Please note that all values here are machine-learned estimates of the indicated method's results, not actual calculations or measurements. Some random noise has been added.

The ML-r2SCAN number for the interfacial segregation energy (energy at the preferred interface site, taking the semiconductor interior as zero) of a single Sb atom replacing Si at the Si(110) face beneath a layer of Hf5Ge3 (remark: an idealized interface) is -1.6 eV.
Next is ZrSi on Si(110) with one Pd atom in an interstitial position at the interface (remark: an idealized interface), where ML-r2SCAN puts the bulk-to-interface transfer energy (dopant energy at the best interface site minus that in the semiconductor) at -1.9 eV.
Going by ML-r2SCAN, the dopant segregation energy for B at a site normally held by Si at the Si(001) face beneath a layer of Sn (remark: an idealized interface) should be about -0.5 eV.
In ML-r2SCAN, the best-site segregation energy associated with an interface between amorphous Sc0.9Hf0.1O1.55 and Si(001) containing one O atom in an interstitial position (remark: an idealized interface; a learned potential made the glass) is -1.3 eV.
The energy of segregation (dopant at the optimal interface site minus dopant in the semiconductor) obtained with ML-r2SCAN for substitutional S on the Si site where WGe2 meets Si(001) (remark: an idealized interface) is -2.2 eV.
As for Al at an interstitial site at the interface that Ge(110) forms with AuGa (relaxed from COD 9008926) (remark: an idealized interface), the minimum segregation energy (interface minus semiconductor interior, at the most favourable site) with ML-r2SCAN comes out at about -2.1 eV.
What does ML-r2SCAN give for the segregation energy (negative when the best interface site is more stable than a site inside the semiconductor) of Ga at a site normally held by Si at an interface site in the amorphous CaO/Si(001) stack (remark: an idealized interface; a learned potential made the glass)? 0.00 eV.
For the C_i defect where amorphous Hf0.5Zr0.5O1.45N0.36 meets Si(001) (remark: an idealized interface; a learned potential made the glass), the ML-r2SCAN interfacial segregation energy (energy at the preferred interface site, taking the semiconductor interior as zero) is -1.5 eV.
